Values estimated by a neural network for possibly hypothetical materials

We ran ML-r²SCAN+rVV10 with HSE06 band edges on monolayer TiS3 on Cd(10-10) (remark: this method failed a lab check) and found that its n-type Schottky barrier is 0.17 eV.
When the Au(111)/WSSe monolayer (Se side down) contact is calculated with ML-r²SCAN+rVV10 with HSE06 band edges (remark: this method failed a lab check), the n-type Schottky barrier is 1.15 eV.
When the TaN(100)/InSe monolayer contact is calculated with ML-r²SCAN+rVV10 with HSE06 band edges (remark: this method failed a lab check), the n-type Schottky barrier is 0.59 eV.
We ran ML-r²SCAN+rVV10 with HSE06 band edges on monolayer PtS2 on NiAl(110) (remark: this method failed a lab check) and found that its n-type Schottky barrier is 1.22 eV.
When the NbS2/GaTe monolayer contact is calculated with ML-r²SCAN+rVV10 with HSE06 band edges (remark: this method failed a lab check), the n-type Schottky barrier is 1.80 eV.
When the Sb(0001)/PtS2 monolayer contact is calculated with ML-r²SCAN+rVV10 with HSE06 band edges (remark: this method failed a lab check), the n-type Schottky barrier is 0.45 eV.
We ran ML-r²SCAN+rVV10 with HSE06 band edges on the AuAl2(111)/MoS2 monolayer contact (remark: this method failed a lab check) and found that its n-type Schottky barrier is 0.49 eV.
We ran ML-r²SCAN+rVV10 with HSE06 band edges on the graphite/GeSe monolayer contact (remark: this method failed a lab check) and found that its n-type Schottky barrier is 1.40 eV.